Estimated by a model fitted to DFT

formula, symmetry, case, functional, migration barrier [eV]
cubic ZnTe, F-43m, "nitrogen diffusing interstitially, zinc-blende, +1 charge state", ML-DFT-r2SCAN, 0.76
TiC, Fm-3m, "Bi migration by the vacancy mechanism, rock-salt, on Ti's site, paired with a vacancy of Ti", surrogate DFT-r2SCAN, 5.17
monoclinic ZrO2, P2_1/c, "tungsten diffusing interstitially, monoclinic, +3 charge state", ML-DFT-r2SCAN, 2.74
hexagonal MoS2, P6_3/mmc, "vanadium diffusing interstitially, bulk 2H, +2 charge state", estimated DFT-r2SCAN, 1.41